Learned estimates of DFT results for possibly hypothetical materials (not first-principles results)

We ran ML-r2SCAN+rVV10 on anti-CdI2-type Ta2C (01−11) covered by Ni (111) (remark: this method failed a lab check) and found that its W_adh (upper limit 2 × metal surface energy) is 4.35 J/m^2.
When Al3Sc(111) on Sr-ended SrHfO3(101) (orthorhombic perovskite structure) is calculated with ML-r2SCAN+rVV10 (remark: this method failed a lab check), the W_adh (upper limit 2 × metal surface energy) is 1.10 J/m^2.
When Os(0001) on Ta-ended TaN(10−12) (tungsten carbide structure) is calculated with ML-r2SCAN+rVV10 (remark: this method failed a lab check), the W_adh (upper limit 2 × metal surface energy) is 4.89 J/m^2.
When antifluorite-type Li2O (110) covered by Re (0001) is calculated with ML-r2SCAN+rVV10 (remark: this method failed a lab check), the W_adh (upper limit 2 × metal surface energy) is 1.25 J/m^2.
We ran ML-r2SCAN+rVV10 on TiSi2 (001) (C54 type) covered by NiAl (110) (remark: this method failed a lab check) and found that its W_adh (upper limit 2 × metal surface energy) is 3.32 J/m^2.
When La(111) on TiO2-ended SrTiO3(001) (cubic perovskite structure) is calculated with ML-r2SCAN+rVV10 (remark: this method failed a lab check), the W_adh (upper limit 2 × metal surface energy) is 1.85 J/m^2.
We ran ML-r2SCAN+rVV10 on bixbyite-type Y2O3 (110) covered by Mg (0001) (remark: this method failed a lab check) and found that its W_adh (upper limit 2 × metal surface energy) is 0.91 J/m^2.
We ran ML-r2SCAN+rVV10 on Ru(0001) on Ta2B(101) (CuAl2 structure) (remark: this method failed a lab check) and found that its W_adh (upper limit 2 × metal surface energy) is 5.4 J/m^2.
When rutile-type RuO2 (110) covered by Co (0001) is calculated with ML-r2SCAN+rVV10 (remark: this method failed a lab check), the W_adh (upper limit 2 × metal surface energy) is 2.64 J/m^2.
We ran ML-r2SCAN+rVV10 on rock salt-type TaC (110) covered by Pd (111) (remark: this method failed a lab check) and found that its W_adh (upper limit 2 × metal surface energy) is 3.81 J/m^2.
We ran ML-r2SCAN+rVV10 on orthorhombic perovskite-type LaInO3 (001) covered by Nb (110) (remark: this method failed a lab check) and found that its W_adh (upper limit 2 × metal surface energy) is 2.96 J/m^2.
We ran ML-r2SCAN+rVV10 on fluorite-type ThO2 (111) covered by RuAl (110) (remark: this method failed a lab check) and found that its W_adh (upper limit 2 × metal surface energy) is 1.30 J/m^2.
When cubic perovskite-type SrVO3 (110) covered by Co (0001) is calculated with ML-r2SCAN+rVV10 (remark: this method failed a lab check), the W_adh (upper limit 2 × metal surface energy) is 1.54 J/m^2.
When SiO2 (101) (α-cristobalite type) covered by Na (110) is calculated with ML-r2SCAN+rVV10 (remark: this method failed a lab check), the W_adh (upper limit 2 × metal surface energy) is 0.212 J/m^2.
We ran ML-r2SCAN+rVV10 on B-terminated aluminium diboride-type AlB2 (10−14) covered by Mg (0001) (remark: this method failed a lab check) and found that its W_adh (upper limit 2 × metal surface energy) is 1.35 J/m^2.
When Zr-terminated aluminium diboride-type ZrB2 (0001) covered by Bi (0001) is calculated with ML-r2SCAN+rVV10 (remark: this method failed a lab check), the W_adh (upper limit 2 × metal surface energy) is 0.61 J/m^2.